Calculated results with some random noise added

| Compound | System | Functional | Remark | Result |
|---|---|---|---|---|
| sapphire (Al₂O₃) | magnesium–titanium complex (Mg_Al–Ti_Al) | approximate HSE06 | - | transition level below conduction band (0/-1) 3.43 eV |
| alpha-GaN | arsenic–zinc complex (As_N–Zn_Ga) | approximate HSE06 | As_N–Zn_Ga can rearrange into a lower defect | transition level below conduction band (+1/0) 3.17 eV |
| hexagonal La₂O₃ | germanium–germanium complex (Ge_La–Ge_La) | approximate HSE06 | - | transition level below conduction band (0/-2) 1.68 eV |
| m-HfO₂ | fluorine–hydrogen complex (F_O–Hᵢ) | approximate HSE06 | - | transition level below conduction band (+2/0) 2.67 eV |